Approximate values from a learned model (not calculations)

VMn<sub>3</sub>Br<sub>8</sub> [R-3m, #166]
functional: ML-HSE06 hybrid DFT
estimated band-gap energy: 3.74 eV

ZrAl<sub>2</sub>N<sub>2</sub> [P-6m2, #187]
functional: ML-HSE06 hybrid DFT
estimated band-gap energy: 0.00 eV

SnAg<sub>2</sub>F<sub>6</sub> [P2<sub>1</sub>/c, #14]
functional: ML-HSE06 hybrid DFT
estimated band-gap energy: 3.64 eV

NaLiSr4BiAsTe2 [Pmmn]
functional: ML-HSE06 hybrid DFT
estimated band-gap energy: 1.54 eV

AuLi<sub>2</sub>F<sub>6</sub> [P4<sub>2</sub>/mnm, #136]
functional: ML-HSE06 hybrid DFT
estimated band-gap energy: 2.49 eV

La<sub>2</sub>H<sub>2</sub>SeS [P-3m1, #164]
functional: ML-HSE06 hybrid DFT
estimated band-gap energy: 2.85 eV

Hg<sub>2</sub>AgCs<sub>3</sub>Cl<sub>8</sub> [P-3m1, #164]
functional: ML-HSE06 hybrid DFT
estimated band-gap energy: 3.09 eV

Bi<sub>2</sub>Mn<sub>2</sub>Ca [P2<sub>1</sub>/m, #11]
functional: ML-HSE06 hybrid DFT
estimated band-gap energy: 0.11 eV

Zr<sub>3</sub>KBO<sub>8</sub> [P-1, #2]
functional: ML-HSE06 hybrid DFT
estimated band-gap energy: 5.61 eV

InSrSiO<sub>4</sub> [P6<sub>3</sub>/mmc, #194]
functional: an ML model of an optimally tuned hybrid with spin-orbit coupling
estimated band-gap energy: 4.57 eV

NiMgTe<sub>2</sub>O<sub>8</sub> [P-1, #2]
functional: ML-HSE06 hybrid DFT
estimated band-gap energy: 2.58 eV

RhHf7(P2O7)8 [P1]
functional: ML-HSE06 hybrid DFT
estimated band-gap energy: 2.39 eV

Al<sub>5</sub>CuYO<sub>10</sub> [P3m1, #156]
functional: ML-HSE06 hybrid DFT
estimated band-gap energy: 2.87 eV

ordered Cs<sub>1.5</sub>Na<sub>0.5</sub>AgP [Pm, #6]
functional: ML-HSE06 hybrid DFT
estimated band-gap energy: 1.56 eV

K4Ga4Sn4Se9S [P1]
functional: ML-DD-r²SCANH with spin-orbit coupling
estimated band-gap energy: 2.31 eV

KScW2O8 [P-3m1]
functional: ML-DD-r²SCANH with spin-orbit coupling
estimated band-gap energy: 7.73 eV

ScAlN2 [I-42d]
functional: ML-GW (G0W0 from r²SCAN)
estimated band-gap energy: 4.51 eV

BaZn15SnGe15Sb32 [P-4]
functional: ML-HSEsol
estimated band-gap energy: 0.32 eV

ReCuBa<sub>2</sub>N<sub>4</sub> [P2<sub>1</sub>/m, #11]
functional: ML-HSE06 hybrid DFT
estimated band-gap energy: 2.06 eV

Zr<sub>2</sub>Se<sub>2</sub>P [C2/c, #15]
functional: ML-HSE06 hybrid DFT
estimated band-gap energy: 0.00 eV

ZnGaCN<sub>3</sub> [P6<sub>3</sub>/m, #176]
functional: ML-HSE06 hybrid DFT
estimated band-gap energy: 3.66 eV

Sn<sub>3</sub>Sr<sub>7</sub>S<sub>4</sub>O<sub>25</sub> [P4<sub>1</sub>22, #91]
functional: ML-DD-RSH-CAM with spin-orbit coupling
estimated band-gap energy: 6.78 eV

La2Mg2VZn9 [P-6m2]
functional: ML-HSE06 hybrid DFT
estimated band-gap energy: 0.00 eV

AgLiGeO<sub>2</sub> [P2<sub>1</sub>/c, #14]
functional: ML-HSE06 hybrid DFT
estimated band-gap energy: 0.94 eV

Sn<sub>5</sub>BaCs<sub>12</sub>I<sub>12</sub> [P3m1, #156]
functional: ML-HSE06 hybrid DFT
estimated band-gap energy: 0.97 eV

TaLiK<sub>2</sub>Se<sub>4</sub> [P1, #1]
functional: ML-HSE06 hybrid DFT
estimated band-gap energy: 2.81 eV

C13H9N2O3ReS [P-1, triclinic]
functional: ML-HSE06 hybrid DFT
estimated band-gap energy: 2.94 eV

Ti<sub>2</sub>Cr<sub>2</sub>O<sub>7</sub> [C2/m, #12]
functional: ML-HSE06 hybrid DFT
estimated band-gap energy: 3.86 eV

ordered CdTe<sub>0.25</sub>S<sub>0.75</sub> [P-43m, #215]
functional: ML-HSE06 hybrid DFT
estimated band-gap energy: 1.59 eV

K<sub>2</sub>GeTe<sub>3</sub> [C2/m, #12]
functional: ML-HSE06 hybrid DFT
estimated band-gap energy: 1.24 eV

Bi<sub>2</sub>SrO<sub>4</sub> [Fd-3m, #227]
functional: ML-GW (G0W0 from r²SCAN)
estimated band-gap energy: 3.89 eV

ZrGa<sub>2</sub>Cl<sub>6</sub> [P2<sub>1</sub>/c, #14]
functional: ML-HSE06 hybrid DFT
estimated band-gap energy: 3.52 eV